* ZrC (zirconium carbide) (P6<sub>3</sub>/mmc): ML-DFT-r2SCAN predicted band gap 0.00 eV
* Co3ThS5 (Cm): ML-r2SCAN+rVV10 predicted band gap 0.05 eV
* CaGaRhSi (calcium gallium rhodium silicide) (Cmcm): ML-DFT-r2SCAN predicted band gap 0.00 eV
* Y<sub>4</sub>PdSe<sub>3</sub> (yttrium palladium selenide) (Cmmm): ML-r2SCAN+rVV10 predicted band gap 0.00 eV
* La<sub>3</sub>YHgTe<sub>3</sub> (lanthanum yttrium mercury telluride) (P4mm): ML-r2SCAN+rVV10 predicted band gap 0.00 eV
* Ca-Mg-Pd-Bi compound CaMg<sub>3</sub>Pd<sub>2</sub>Bi<sub>4</sub> (P2<sub>1</sub>): ML-r2SCAN+rVV10 predicted band gap 0.00 eV
* Mg12Al3In3SbPt2 (Cmce): ML-DFT-r2SCAN predicted band gap 0.00 eV
* Cd3Fe5Ga4S16 (P1): ML-DFT-r2SCAN predicted band gap 0.53 eV